Task: estimate the ML-r2SCAN+rVV10 with HSE06 band edges result for Ba2ZrS4(001) (I4/mmm) with a RbHoO2(10-14) (R-3m) overlayer (remark: 4f levels left out).
Answer: valence band offset E_v(RbHoO2) − E_v(Ba2ZrS4) -0.89 eV

Task: estimate the ML-r2SCAN+rVV10 with HSE06 band edges result for P4/nmm BiOI(001) on Fm-3m PbS(100).
Answer: valence band offset E_v(BiOI) − E_v(PbS) -2.48 eV

Q: What does ML-r2SCAN+rVV10 with HSE06 band edges give for F-43m InAs(110) on I-42d CuGaSe2(110)?
A: The valence band offset E_v(InAs) − E_v(CuGaSe2) is 0.15 eV.

Q: What does ML-r2SCAN+rVV10 with HSE06 band edges give for Fd-3m C(100) on Fm-3m CaS(100)?
A: The valence band offset E_v(C) − E_v(CaS) is 0.84 eV.

Q: What does ML-r2SCAN+rVV10 with HSE06 band edges give for LiNbO3(11-20) (R3c) with an IrF3(01-12) (R-3c) overlayer?
A: The valence band offset E_v(IrF3) − E_v(LiNbO3) is 2.30 eV.

Task: estimate the ML-r2SCAN+rVV10 with HSE06 band edges result for P-3m1 Mg3Sb2(10-11) on Fm-3m Na2S(111).
Answer: valence band offset E_v(Mg3Sb2) − E_v(Na2S) 2.60 eV

Task: estimate the ML-r2SCAN+rVV10 with HSE06 band edges result for AlGaAs2(100) (P-4m2) [zincblende (110)] with a KF(100) (Fm-3m) overlayer.
Answer: valence band offset E_v(KF) − E_v(AlGaAs2) -4.42 eV

Task: estimate the ML-r2SCAN+rVV10 with HSE06 band edges result for P-43m Cu3NbSe4(110) on R-3m RbLuO2(0001).
Answer: valence band offset E_v(Cu3NbSe4) − E_v(RbLuO2) -0.43 eV